Predictions of a model fitted to DFT for materials that may not exist:

With ML-r2SCAN+U, we obtain for Cu2ScSrO4 in P-3m1 (at 300 K) an isotopically pure lattice thermal conductivity of 10.6 W/(m K).

Calculations on CsYSn4S10 in P-1, triclinic (at 300 K) with ML-r2SCAN+rVV10 yield an isotopically pure lattice thermal conductivity of 1.61 W/(m K).

With ML-r2SCAN meta-GGA, we obtain for ordered Zn0.25Cd0.25Hg0.5Se in P-1, triclinic a mean lattice thermal conductivity with one isotope of each element at 300 K by the Boltzmann equation in r2SCAN of 0.58 W/(m K).

With ML-r2SCAN+U, we obtain for ZnMn2F6 in P42/mnm, tetragonal (at 300 K) an isotopically pure lattice thermal conductivity of 5.7 W/(m K).

Calculations on In2Ga3P3S3 in Pmm2, orthorhombic (at 300 K) with ML-r2SCAN meta-GGA yield an isotopically pure lattice thermal conductivity of 7.6 W/(m K).

Calculations on Mg2ZrMnV4O12 in R3, rhombohedral (at 300 K) with ML-r2SCAN+U yield an isotopically pure lattice thermal conductivity of 7.9 W/(m K).

With ML-r2SCAN meta-GGA, we obtain for BaSi2 in Pnma, orthorhombic (at 300 K) an isotopically pure lattice thermal conductivity of 1.45 W/(m K).

With ML-r2SCAN meta-GGA, we obtain for CaB10O16 in R3m, rhombohedral a mean lattice thermal conductivity with one isotope of each element at 300 K by the Boltzmann equation in r2SCAN of 3.06 W/(m K).

With ML-r2SCAN meta-GGA, we obtain for Ba3ThTe7 in Imm2, orthorhombic (at 300 K) an isotopically pure lattice thermal conductivity of 0.74 W/(m K).

With ML-r2SCAN meta-GGA, we obtain for AcSiB2BrO6 in P21/c, monoclinic (at 300 K) an isotopically pure lattice thermal conductivity of 2.71 W/(m K).

With ML-r2SCAN+rVV10, we obtain for ordered Cd0.8Mg0.2Te in I-4, tetragonal a mean lattice thermal conductivity with one isotope of each element at 300 K by the Boltzmann equation in r2SCAN of 3.9 W/(m K).

With ML-r2SCAN meta-GGA, we obtain for MgSO4·H2O in P-1 (at 300 K) an isotopically pure lattice thermal conductivity of 3.7 W/(m K).